Surrogate-model predictions

Formula & Method & Remark & W$_{sep}$ [J/m2] \\
\hline
CuAl$_{2}$(101) on a Sc$_{5}$Ge$_{3}$(0001) substrate & ML-predicted r2SCAN+rVV10 & - & 2.7 \\
Ag$_{3}$Sn(001) on a LaP(100) substrate & ML-predicted r2SCAN+rVV10 & this method failed a lab check: work of separation & 1.1 \\
PdSe$_{2}$(001) on a SiGe(110) substrate & ML-predicted r2SCAN+rVV10 & - & 0.7 \\
Pm-3m LaSn3(111) on P63/mmc WSe2(0001) & ML-predicted r2SCAN+rVV10 & this method failed a lab check: work of separation & 0.5 \\
P63/mcm Zr5Al3C(10-10) on I4/mmm NbPd3(001) & ML-predicted r2SCAN+rVV10 & - & 4.4 \\
Pd(110) on a TaSi$_{2}$(10$\bar{1}$1) substrate & ML-predicted r2SCAN+rVV10 & - & 4.6 \\
Rh(111) on a ZrRh$_{3}$(110) substrate & ML-predicted r2SCAN+rVV10 & - & 4.4 \\
CuBr(110) on a BiAlO$_{3}$(11$\bar{2}$0) substrate & ML-predicted r2SCAN+rVV10 & - & 0.8 \\
CoSi$_{2}$(111) on a Sr$_{3}$V$_{2}$O$_{8}$(0001) substrate & ML-predicted r2SCAN+rVV10 & this method failed a lab check: work of separation & 0.6 \\
ZrTe$_{2}$(0001) on a hexagonal CdS(0001)A substrate & ML-predicted r2SCAN+rVV10 & this method failed a lab check: work of separation & 0.4 \\
MgAl$_{2}$Se$_{4}$(0001) on an AlAs(111)A substrate & ML-predicted r2SCAN+rVV10 & - & 0.4 \\
Ta$_{2}$Se(001) on an Y$_{2}$Ge$_{2}$O$_{7}$(001) substrate & ML-predicted r2SCAN+rVV10 & this method failed a lab check: work of separation & 0.4 \\